Compound & Method & Remark & Predicted Tauc gap [eV] \\
\hline
amorphous As27S63Ta10 & ML-r2SCAN with HSE06's shift & a learned potential made the glass; this method failed a lab check & 1.87 \\
melt-quenched amorphous Si0.66Li0.28B0.06O0.775N0.517 & ML-r2SCAN with HSE06's shift & a learned potential made the glass; this method failed a lab check & 5.44 \\
melt-quenched amorphous 38.7Bi2O3·29.4Ga2O3·31.9TeO2 & ML-r2SCAN with HSE06's shift & a learned potential made the glass; this method failed a lab check & 3.55 \\
amorphous Pd75Al25 oxide & ML-r2SCAN with HSE06's shift & a learned potential made the glass; this method failed a lab check & 3.32 \\
melt-quenched amorphous 79.5HfO2·10.8Nb2O5·9.6Ta2O5 & ML-r2SCAN with HSE06's shift & a learned potential made the glass; this method failed a lab check & 4.44 \\
melt-quenched amorphous Ga19Ge26Sb9Te46 & ML-r2SCAN with HSE06's shift & a learned potential made the glass; this method failed a lab check & 0.59 \\
melt-quenched amorphous 55.9HfO2·19.4TiO2·17.2ZrO2·7.5Nb2O5 & ML-r2SCAN with HSE06's shift & a learned potential made the glass; this method failed a lab check & 4.29 \\
melt-quenched amorphous (ZrO2)0.83(HfO2)0.14(SiO2)0.03 & ML-r2SCAN with HSE06's shift & a learned potential made the glass; this method failed a lab check & 5.11 \\
melt-quenched amorphous Hf0.65Zn0.29B0.06O1.557N0.082 & ML-r2SCAN with HSE06's shift & a learned potential made the glass; this method failed a lab check & 4.55 \\
melt-quenched amorphous Fe53Ge7Te40 & ML-r2SCAN with HSE06's shift & a learned potential made the glass; this method failed a lab check & 1.63 \\
melt-quenched amorphous Si0.88Zr0.12O0.196N1.203 & ML-r2SCAN with HSE06's shift & a learned potential made the glass; this method failed a lab check & 3.56 \\
melt-quenched amorphous Sb4Te73S23 & ML-r2SCAN with HSE06's shift & a learned potential made the glass; this method failed a lab check & 0.55 \\
melt-quenched amorphous 60Al2O3·21.8Nb2O5·18.2TiO2 & ML-r2SCAN with HSE06's shift & a learned potential made the glass; this method failed a lab check & 4.32 \\
melt-quenched amorphous Hf42Se58 & ML-r2SCAN with HSE06's shift & a learned potential made the glass; this method failed a lab check & 2.58 \\
melt-quenched amorphous Nb16Si8Te76 & ML-r2SCAN with HSE06's shift & a learned potential made the glass; this method failed a lab check & 0.87 \\
melt-quenched amorphous 48.1Al2O3·35.6MgO·16.3SiO2 & ML-r2SCAN with HSE06's shift & a learned potential made the glass; this method failed a lab check & 5.37 \\
melt-quenched amorphous Hf0.58Al0.26La0.16O1.11N0.453 & ML-r2SCAN with HSE06's shift & a learned potential made the glass; this method failed a lab check & 3.85 \\
melt-quenched amorphous 38.4Bi2O3·55.1SrO·6.5P2O5 & ML-r2SCAN with HSE06's shift & a learned potential made the glass; this method failed a lab check & 3.31 \\
melt-quenched amorphous 41.8ZnO·30.5SiO2·13Ga2O3·14.7GeO2 & ML-r2SCAN with HSE06's shift & a learned potential made the glass; this method failed a lab check & 3.80 \\
melt-quenched amorphous 55Ga2O3·25.2P2O5·19.8MgO & ML-r2SCAN with HSE06's shift & a learned potential made the glass; this method failed a lab check & 4.53 \\
melt-quenched amorphous Ca25Sb29Se46 & ML-r2SCAN with HSE06's shift & a learned potential made the glass; this method failed a lab check & 1.45 \\
melt-quenched amorphous 69.1ZrO2·21.2Nb2O5·9.7HfO2 & ML-r2SCAN with HSE06's shift & a learned potential made the glass; this method failed a lab check & 4.37 \\
melt-quenched amorphous Si0.62Ba0.38O0.648N0.648 & ML-r2SCAN with HSE06's shift & a learned potential made the glass; this method failed a lab check & 4.03 \\
melt-quenched amorphous Si20As22Te58 & ML-r2SCAN with HSE06's shift & a learned potential made the glass; this method failed a lab check & 0.94 \\
melt-quenched amorphous Ga40Ge12Si32Se16 & ML-r2SCAN with HSE06's shift & a learned potential made the glass; this method failed a lab check & 1.00 \\
amorphous B75Hf25 oxynitride with 75% N & ML-r2SCAN with HSE06's shift & a learned potential made the glass; this method failed a lab check & 3.76 \\
amorphous Hf75La25 oxynitride with 31% N & ML-r2SCAN with HSE06's shift & a learned potential made the glass; this method failed a lab check & 3.58 \\
melt-quenched amorphous 70.2SiO2·25.1HfO2·4.7P2O5 & ML-r2SCAN with HSE06's shift & a learned potential made the glass; this method failed a lab check & 6.43 \\
amorphous Si34S66 & ML-r2SCAN with HSE06's shift & a learned potential made the glass; this method failed a lab check & 3.49 \\
melt-quenched amorphous 44.9Al2O3·42.5SiO2·12.6B2O3 & ML-r2SCAN with HSE06's shift & a learned potential made the glass; this method failed a lab check & 6.30 \\
amorphous As34Ti26La21Ba19 oxide & ML-r2SCAN with HSE06's shift & a learned potential made the glass; this method failed a lab check & 4.58 \\
melt-quenched amorphous Sr61Sn11Se28 & ML-r2SCAN with HSE06's shift & a learned potential made the glass; this method failed a lab check & 1.77 \\